Predictions of a model fitted to DFT for known or invented materials.

[ML-r2SCAN] SrCu₂Ga₅ in Immm, orthorhombic: percentage of solar radiation absorbed by an opaque slab = 31 %
[ML-r2SCAN+rVV10 shifted to the HSE06 gap] C14H14Cl2N2O4 in P-1: n∞ = 1.8